Task: estimate the ML-r2SCAN+rVV10 with HSE06 band edges result for a c-BN(100)/tantalum(V) nitride (110) stack.
Answer: ΔEv (BN relative to Ta3N5) 0.15 eV

Task: estimate the ML-r2SCAN+rVV10 with HSE06 band edges result for a lanthanum fluoride selenide (0001)/hexagonal gallium nitride (10-10) stack.
Answer: ΔEv (LaSeF relative to GaN) 0.73 eV

Task: estimate the ML-r2SCAN+rVV10 with HSE06 band edges result for a barium oxide (100)/SiC2N4(111) stack.
Answer: ΔEv (BaO relative to SiC2N4) 1.17 eV

Task: estimate the ML-r2SCAN+rVV10 with HSE06 band edges result for Pn-3m Ag2O(100) on P42/m PdS(001).
Answer: ΔEv (Ag2O relative to PdS) 0.11 eV

Q: What does ML-r2SCAN+rVV10 with HSE06 band edges give for a platinum disulfide (0001)/rhombohedral alumina(01-12) stack?
A: The ΔEv (PtS2 relative to Al2O3) is 2.16 eV.

Q: What does ML-r2SCAN+rVV10 with HSE06 band edges give for a magnesium dititanate (001)/cubic lanthanum aluminate (110) stack?
A: The ΔEv (MgTi2O5 relative to LaAlO3) is -0.46 eV.

Q: What does ML-r2SCAN+rVV10 with HSE06 band edges give for R-3c LaAlO3(01-12) on Pn-3m Cu2O(110)?
A: The ΔEv (LaAlO3 relative to Cu2O) is -1.58 eV.

Task: estimate the ML-r2SCAN+rVV10 with HSE06 band edges result for P4/nmm SnO(001) on I-42d CuBS2(110).
Answer: ΔEv (SnO relative to CuBS2) 1.10 eV

Task: estimate the ML-r2SCAN+rVV10 with HSE06 band edges result for an indium oxide (100)/Bi2MoO6(120) stack, fit 2.
Answer: ΔEv (In2O3 relative to Bi2MoO6) -0.38 eV

Q: What does ML-r2SCAN+rVV10 with HSE06 band edges give for a BaCu2Se2(001)/KAgO(110) stack?
A: The ΔEv (BaCu2Se2 relative to KAgO) is 1.62 eV.

Q: What does ML-r2SCAN+rVV10 with HSE06 band edges give for a dicalcium silicide (001)/triclinic HZO(001) [baddeleyite (001)] stack?
A: The ΔEv (Ca2Si relative to HfZrO4) is 4.55 eV.

Q: What does ML-r2SCAN+rVV10 with HSE06 band edges give for a cuprous oxide (111)/calcium hexafluoroplatinate (01-12) stack?
A: The ΔEv (Cu2O relative to CaPtF6) is 2.91 eV.

Task: estimate the ML-r2SCAN+rVV10 with HSE06 band edges result for a lanthanum oxychloride (001)/copper niobium sulfide (110) stack, fit 3.
Answer: ΔEv (LaOCl relative to Cu3NbS4) -2.56 eV

Q: What does ML-r2SCAN+rVV10 with HSE06 band edges give for a trigonal germanium dioxide (10-10)/barium stannate (110) stack?
A: The ΔEv (GeO2 relative to BaSnO3) is -1.16 eV.

Task: estimate the ML-r2SCAN+rVV10 with HSE06 band edges result for P63/mmc BaAgP(0001) on Fm-3m NaF(100).
Answer: ΔEv (BaAgP relative to NaF) 6.82 eV

Q: What does ML-r2SCAN+rVV10 with HSE06 band edges give for Fm-3m MgO(100) on I4/mmm Ba2PbO4(001)?
A: The ΔEv (MgO relative to Ba2PbO4) is 0.13 eV.